Estimated by a model fitted to DFT

Formula & Symmetry & Case & Theory & Result \\
\hline
fluorite CaF2 & - & +2 state of Cr_i & ML-r2SCAN & migration enthalpy 1.8 eV \\
Si3N4 & P63/m & Lu migration by the interstitial mechanism, β-phase, charge +3 & estimated r2SCAN & kinetic barrier to long-range diffusion 0.39 eV \\
ZrSiO4 & I41/amd & +2 state of diffusing Ag interstitials, zircon-type & estimated HSE06 & activation energy for migration 0.27 eV \\
ZnO & - & Nb_Zn + V_Zn complex [-1], wurtzite & ML-predicted r2SCAN & hopping barrier for long-range diffusion 1.55 eV \\
ZnS & F-43m & Be migration by the interstitial mechanism, zinc-blende, charge 0 & ML-estimated r2SCAN & migration barrier 0.83 eV \\
SiC & F-43m & Ru_int with charge 0, 3C & surrogate r2SCAN & migration barrier 2.28 eV \\
WSe2 & P63/mmc & B interstitial with charge -1, bulk 2H & ML-r2SCAN & diffusion barrier 1.22 eV \\
TiO2 & I41/amd & mobile interstitial Fe in charge state +2, anatase & ML-predicted r2SCAN & energy barrier for diffusion (excluding formation) 0.82 eV \\
TiC & - & Te_Ti–V_Ti pair, rock-salt & estimated r2SCAN & migration enthalpy 5.33 eV \\
rhombohedral LiTaO3 & - & Ga(i) in the +3 charge state & ML-r2SCAN & rate-limiting migration barrier 1.76 eV \\
cubic BN & - & mobile interstitial Ca, q = +2 & ML-predicted r2SCAN & long-range migration barrier 2.02 eV \\